A fitted model's guesses (not calculations)

[ML-r2SCAN+U shifted to the HSE06 gap] Na2Mn2O7 in Fdd2: refractive index at 589 nm (along c) = 2.23
[ML-r2SCAN shifted to the HSE06 gap with spin–orbit coupling] rhombohedral Mo3CaNa4N8 in R-3m: refractive index at 589 nm (along c) = 2.43
[ML-r2SCAN shifted to the HSE06 gap] monoclinic InYGeS4 in P21: refractive index at 589 nm (along c) = 2.83
[ML-r2SCAN shifted to the HSE06 gap] monoclinic TaRhCa2O6 in C2: refractive index at 589 nm (along c) = 2.26
[ML-r2SCAN+U shifted to the HSE06 gap] orthorhombic Na2GeCrF7 in Pnma: refractive index at 589 nm (along c) = 1.55
[ML-r2SCAN shifted to the HSE06 gap] orthorhombic PtCa2O4 in Pbam: refractive index at 589 nm (along c) = 2.36
[ML-r2SCAN+U shifted to the HSE06 gap] V3CoSn3Rh2O18 in P-31c: refractive index at 589 nm (along c) = 2.75
[ML-r2SCAN+rVV10 shifted to the HSE06 gap] rhombohedral BiMnBaI in R-3m: refractive index at 589 nm (along c) = 3.24
[ML-r2SCAN shifted to the HSE06 gap] tetragonal La4Ba5TeO14 in P4/mnc: refractive index at 589 nm (along c) = 1.97
[ML-r2SCAN shifted to the HSE06 gap] hexagonal KNiCO3F in P-6m2: refractive index at 589 nm (along c) = 1.55
[ML-r2SCAN+rVV10 shifted to the HSE06 gap] trigonal NdLi2CsSb2 in P-3m1: refractive index at 589 nm (along c) = 3.50
[ML-r2SCAN+U shifted to the HSE06 gap] rhombohedral BiGa2GeO6 in R3: refractive index at 589 nm (along c) = 2.26
[ML-r2SCAN shifted to the HSE06 gap] orthorhombic thallium(III) fluoride (TlF3) in Pnma: refractive index at 589 nm (along c) = 1.83
[ML-r2SCAN shifted to the HSE06 gap] hexagonal SnBaGe3S9 in P-6c2: refractive index at 589 nm (along c) = 2.44
[ML-r2SCAN shifted to the HSE06 gap with spin–orbit coupling] rhombohedral Ba3AlB3O9 in R-3: refractive index at 589 nm (along c) = 1.78
[ML-r2SCAN shifted to the HSE06 gap] Cs4Li2Nb12Cd3O36 in P-1: refractive index at 589 nm (along c) = 2.05
[ML-r2SCAN shifted to the HSE06 gap] orthorhombic InYS3 in P212121: refractive index at 589 nm (along c) = 2.75
[ML-r2SCAN+rVV10 shifted to the HSE06 gap] trigonal Au3CsS2 in P-3m1: refractive index at 589 nm (along c) = 2.40
[ML-r2SCAN shifted to the HSE06 gap] AgZrF5 in Immm: refractive index at 589 nm (along c) = 1.50
[ML-r2SCAN shifted to the HSE06 gap] trigonal HfAgRbF6 in P-31c: refractive index at 589 nm (along c) = 1.44
[ML-r2SCAN shifted to the HSE06 gap] tetragonal BaFr2F4 in P4/mmm: refractive index at 589 nm (along c) = 1.54
[ML-r2SCAN+rVV10 shifted to the HSE06 gap] rhombohedral Ag3Cs3Sb2 in R-3m: refractive index at 589 nm (along c) = 3.51
[ML-r2SCAN+rVV10 shifted to the HSE06 gap] orthorhombic Ag3Ce3Rb3Te2Se13 in Cmcm: refractive index at 589 nm (along c) = 3.35
[ML-r2SCAN+U shifted to the HSE06 gap] monoclinic WMnSr2O6 in P21/c: refractive index at 589 nm (along c) = 2.21